Estimates from a network trained on simulations for known or invented materials (not first-principles results)

Within ML-r2SCAN+rVV10 with HSE06 band edges, Cmcm HfGe2(021) on C2 BaMo2O5(001) (remark: this method failed a lab check) is found to have an electron Schottky barrier of 0.67 eV.